1. amorphous In68Ge32 oxide: ML-DFT (r2SCAN) (remark: a learned potential made the glass) total dielectric constant (electronic + ionic) 13.7
2. Sc4WCr5 (space group P4/mmm): ML-DFT (r2SCAN) plasma frequency 2.83 eV